A fitted model's guesses for materials that may not exist (not first-principles results).

| formula | symmetry | case | functional | defect's deepest level, from the nearer band edge [eV] |
|---|---|---|---|---|
| BaSrO2 | R-3m | interstitial Br | ML-r²SCAN, against HSE06's band edges | 1.7 |
| perovskite zinc metagermanate | Pnma, #62 | Ga dopant on a Zn site (GaZn) | ML-r²SCAN, against HSE06's band edges | 0.30 |
| tetraarsenic tetrasulfide | P2_1/c, #14 | C dopant on a S site (CS) | ML-r²SCAN+rVV10, against HSE06's band edges | 0.9 |
| ZnSe | Fm-3m | Si on Se's site | ML-r²SCAN, against HSE06's band edges | 0.27 |